Surrogate-model predictions

Within ML-predicted r2SCAN+rVV10, an YSi₂(103) [I4₁/amd]/Zr(101̄1) [P6₃/mmc] junction is found to have an interface separation energy of 3.1 J/m2. Within ML-predicted r2SCAN+rVV10, an OsP₂(001) [Pnnm]/BeS(110) [F4̄3m] junction is found to have an interface separation energy of 1.2 J/m2. Within ML-predicted r2SCAN+rVV10, a Mo(111) [Im3̄m]/ZnS(111)A [F4̄3m] junction (remark: this method failed a lab check: work of separation) is found to have an interface separation energy of 2.6 J/m2. a MnIr(110) [P4/mmm]/SiTe₂(0001) [P3̄m1] junction was studied in ML-predicted r2SCAN+rVV10, where its interface separation energy equals 2.2 J/m2. an YSi(001) [Cmcm]/SrMg(100) [Pm3̄m] junction was studied in ML-predicted r2SCAN+rVV10, where its interface separation energy equals 1.6 J/m2. a Sb₂Te(0001) [P3̄m1]/Er₂O₂Se(0001) [P3̄m1] junction was studied in ML-predicted r2SCAN+rVV10 (remark: this method failed a lab check: work of separation), where its interface separation energy equals 0.3 J/m2. Fm-3m Cu(111) on P4/nmm ZrS(001) was studied in ML-predicted r2SCAN+rVV10, where its interface separation energy equals 1.3 J/m2. Within ML-predicted r2SCAN+rVV10, a GeTe(110) [Fm3̄m]/CuAlS₂(110) [I4̄2d] junction is found to have an interface separation energy of 0.5 J/m2. an YGe₃(001) [Cmcm]/Li₂Te(111) [Fm3̄m] junction was studied in ML-predicted r2SCAN+rVV10 (remark: this method failed a lab check: work of separation), where its interface separation energy equals 0.6 J/m2. the KBr(001)/Pt(001) interface was studied in ML-predicted r2SCAN+rVV10 (remark: this method failed a lab check: a work of adhesion's change between two substrates), where its work of interfacial separation per unit area equals 0.7 J/m2. a Mo₂C(111) [Pbcn]/KI(100) [Fm3̄m] junction was studied in ML-predicted r2SCAN+rVV10 (remark: this method failed a lab check: work of separation), where its interface separation energy equals 0.7 J/m2. P63/mmc MnSb(10-10) on Fm-3m PtSn2(111) was studied in ML-predicted r2SCAN+rVV10, where its interface separation energy equals 1.1 J/m2.